Machine-learning estimates, not calculations

orthorhombic ScSi (001) grown on rock-salt ErAs (100); ML-predicted r2SCAN+rVV10; work of separation: 1.31 J m-2
β′-TaRu (101) grown on cubic HfO2 (110); ML-predicted r2SCAN+rVV10 (remark: this method failed a lab check: work of separation); work of separation: 2.57 J m-2
monoclinic Ni3Sn4 (100) grown on cubic KZnF3 (100); ML-predicted r2SCAN+rVV10 (remark: this method failed a lab check: work of separation); work of separation: 0.87 J m-2
interface between Nb (110) and Al-terminated Nb2AlC (0001); ML-predicted r2SCAN+rVV10 (remark: this method has passed no lab check, and failed one on pairs that react); work of separation: 4.08 J m-2
P63mc Ru7B3(10-10) on Pnma CuSbS2(100); ML-predicted r2SCAN+rVV10 (remark: this method failed a lab check: work of separation); work of separation: 2.31 J m-2
cubic ZnS (110) grown on tetragonal CdZnTe2 (112) [zincblende (110)]; ML-predicted r2SCAN+rVV10; work of separation: 0.27 J m-2
pyrite-type PdSb2 (110) grown on δ-NbN (100); ML-predicted r2SCAN+rVV10; work of separation: 1.53 J m-2
hexagonal Zn (0001) grown on hexagonal K3Sb (0001); ML-predicted r2SCAN+rVV10 (remark: this method failed a lab check: work of separation); work of separation: 0.6 J m-2
AlB2-type YSi2 (10-10) grown on δ-UO3 (100); ML-predicted r2SCAN+rVV10 (remark: this method failed a lab check: work of separation); work of separation: 1.68 J m-2
cubic TaIr3 (111) grown on CsCl-type TmTl (111); ML-predicted r2SCAN+rVV10; work of separation: 3.48 J m-2
rosiaite-type PbSb2O6 (11-20) grown on rhombohedral NdAlO3 (10-11); ML-predicted r2SCAN+rVV10; work of separation: 1.83 J m-2
tetragonal CoPt (101) grown on hexagonal NbAu2 (11-20); ML-predicted r2SCAN+rVV10; work of separation: 3.82 J m-2
hcp Os (0001) grown on chalcopyrite CaGeN2 (001); ML-predicted r2SCAN+rVV10 (remark: this method failed a lab check: work of separation); work of separation: 2.87 J m-2
P63/mmc InSe(0001) on I-42d SiO2(110); ML-predicted r2SCAN+rVV10; work of separation: 0.65 J m-2
orthorhombic ZrSi (001) grown on orthorhombic AlGaN2 (100) [wurtzite (11-20)]; ML-predicted r2SCAN+rVV10 (remark: this method failed a lab check: work of separation); work of separation: 2.11 J m-2
Pmmn Cu3Sn(001) on I4/m Ga2Te5(121); ML-predicted r2SCAN+rVV10 (remark: this method failed a lab check: work of separation); work of separation: 0.86 J m-2
Zr(0001) on LiCl(110) (rock salt structure); ML-predicted r2SCAN+rVV10 (remark: this method failed a lab check: a work of adhesion's change between two substrates); work of separation: 0.86 J m-2
rock-salt InTe (110) grown on C15 ZrW2 (110); ML-predicted r2SCAN+rVV10; work of separation: 2.81 J m-2
orthorhombic VB (010) grown on rhombohedral HgIn (11-20); ML-predicted r2SCAN+rVV10; work of separation: 2.85 J m-2
tetragonal FePt (001) grown on orthorhombic BaSiO3 (001); ML-predicted r2SCAN+rVV10 (remark: this method failed a lab check: work of separation); work of separation: 0.82 J m-2
hexagonal SrAgP (10-10) grown on tetragonal GeO2 (100); ML-predicted r2SCAN+rVV10; work of separation: 0.68 J m-2
orthorhombic PdSi (111) grown on cubic Si (111); ML-predicted r2SCAN+rVV10 (remark: this method failed a lab check: work of separation); work of separation: 2.52 J m-2
Fd-3m YRh2(111) on Pm-3m LaCd(111); ML-predicted r2SCAN+rVV10; work of separation: 3.93 J m-2
P63mc MoN(11-20) on P63/mmc Zn(0001); ML-predicted r2SCAN+rVV10; work of separation: 2.25 J m-2
Im-3 IrAs3(110) on R-3c NdAlO3(11-20); ML-predicted r2SCAN+rVV10; work of separation: 0.97 J m-2
Pm-3m LaMg(111) on Pm-3m TmAu(111); ML-predicted r2SCAN+rVV10; work of separation: 2.21 J m-2
Cr(110) on SiC(110) (zinc blende structure); ML-predicted r2SCAN+rVV10 (remark: this method failed its lab check); work of separation: 3.85 J m-2
antiperovskite Ti3AlN (110) grown on cubic CoCr2O4 (100); ML-predicted r2SCAN+rVV10 (remark: this method failed a lab check: work of separation); work of separation: 4.22 J m-2
TiSi2 (010) [Cmcm] grown on monoclinic Nb2Se3 (10-1); ML-predicted r2SCAN+rVV10; work of separation: 1.54 J m-2
P-3m1 Ag2F(10-10) on R-3m PtCoO2(0001); ML-predicted r2SCAN+rVV10; work of separation: 2.86 J m-2
interface between Re (0001) and Al2SiO5 (001); ML-predicted r2SCAN+rVV10 (remark: this method failed a lab check: a work of adhesion's change between two substrates); work of separation: 1.28 J m-2
hexagonal PtSb (10-10) grown on PuBr3-type DyCl3 (010); ML-predicted r2SCAN+rVV10 (remark: this method failed a lab check: work of separation); work of separation: 0.22 J m-2